{"compound": "Co (0001)–NaTaO₃ (001) interface", "method": "ML-r2SCAN+rVV10 with HSE06 band edges", "Schottky barrier Φ_n [eV]": 0.3}
{"compound": "Pd (111)–YSi (010) interface", "method": "ML-r2SCAN+rVV10", "remark": "this method failed a lab check", "W_sep [J/m2]": 3.7}
{"compound": "triclinic NiPTi₂O₇", "space_group": "P1, no. 1", "method": "ML-r2SCAN+U", "E_form [eV atom⁻¹]": -2.7}
{"compound": "rhombohedral SO₃", "space_group": "R3̄c, no. 167", "system": "substitutional Cl on the O site (Cl(O))", "method": "ML-DFT-HSE06", "remark": "further charges may be stable", "(1+/0) CTL above the VBM [eV]": 3.1}
{"compound": "cubic Ge₃Sb₄O₁₂", "space_group": "I4̄3d, no. 220", "method": "ML-DFT-r2SCAN", "ε(0)": 11}
{"compound": "cubic Ca₂HfTiB₂Te₇O₅", "space_group": "Fm3̄m, no. 225", "method": "ML-DFT-r2SCAN", "r2SCAN electronic dielectric constant": 9}
{"compound": "monoclinic Sr₅As₂S₂", "space_group": "P2₁/c, no. 14", "method": "ML-DFT-r2SCAN", "predicted bandgap energy [eV]": 1.3}
{"compound": "Al (111) [Fm3̄m]/Cr₃C (010) [Pnma] junction", "method": "ML-r2SCAN+rVV10", "remark": "this method failed a lab check", "W_sep [J/m2]": 4.6}
{"compound": "tetragonal Co₃Ti₁₅N₁₁", "space_group": "P4/mmm, no. 123", "method": "ML-DFT-r2SCAN", "E_form [eV atom⁻¹]": -1.6}
{"compound": "tetragonal Ce₅Pd₂Au", "space_group": "I4/mcm, no. 140", "method": "ML-DFT-r2SCAN", "E_form [eV atom⁻¹]": -0.5}
{"compound": "Li2MgSi", "space_group": "P-43m", "system": "N on Si's site", "method": "ML-DFT-HSE06", "remark": "further charges may be stable", "(0/1-) CTL above the VBM [eV]": 0.4}
{"compound": "monoclinic Ca₃Zn₃Al", "space_group": "C2/m, no. 12", "method": "ML-DFT-r2SCAN", "predicted bandgap energy [eV]": 0.0}
{"compound": "triclinic C₇H₈AgN₃O₄", "space_group": "P1̄, no. 2", "method": "ML-r2SCAN+rVV10", "hole effective mass [m_e]": 9}
{"compound": "ZrSi₂ (001) [Cmcm]/Cu₃NbS₄ (110) [P4̄3m] junction, fit 3", "method": "ML-r2SCAN+rVV10", "remark": "this method failed a lab check", "W_sep [J/m2]": 1.2}
{"compound": "monoclinic TlAg₁₁V₁₂F₇₂", "space_group": "C2/m, no. 12", "system": "Va(F) migration, ion charge: 2, path: the easiest", "method": "ML-HSE06 on a learned potential's paths", "migration barrier [eV]": 0.4}
{"compound": "orthorhombic Na₂Zn₇Sn₂As₈", "space_group": "Pmmn, no. 59", "system": "(310) face", "method": "an ML model of the study of adsorption in HSE06 (starting from r2SCAN+rVV10's structures)", "ΔE_ads(CO) at the HSE06 level [eV]": -0.3}
{"compound": "Ag3AuO2", "space_group": "R-3m", "system": "(0001) surface", "method": "ML-r2SCAN+rVV10", "ionisation energy [eV]": 5.8}
{"compound": "1L phosphorene in contact with Tl (0001)", "method": "ML-r2SCAN+rVV10 with HSE06 band edges", "remark": "this method failed a lab check", "Schottky barrier Φ_n [eV]": 0.3}
{"compound": "orthorhombic SrPd₂P", "space_group": "Pnma, no. 62", "method": "ML-DFT-r2SCAN", "bulk modulus B_0 [GPa]": 93}
{"compound": "β-Ca", "system": "dilute Y dopant", "method": "ML-DFT-r2SCAN", "enthalpy of dissolution of the solute from its elemental form [eV]": 0.8}
{"compound": "orthorhombic La₆SnGePd₃Rh", "space_group": "Cmce, no. 64", "method": "ML-DFT-r2SCAN", "predicted bandgap energy [eV]": 0.0}
{"compound": "Na3La5N2F9", "space_group": "Cm", "method": "ML-DFT-r2SCAN", "ħω_p [eV]": 1.7}
{"compound": "Al₃Sc (111)–WO₂ (111) interface", "method": "ML-r2SCAN+rVV10", "remark": "this method failed a lab check", "W_sep [J/m2]": 1.9}
{"compound": "orthorhombic Ca₃Al₂Bi₂", "space_group": "Immm, no. 71", "system": "(112) face", "method": "ML-DFT-r2SCAN", "E_vac − E_F [eV]": 3.6}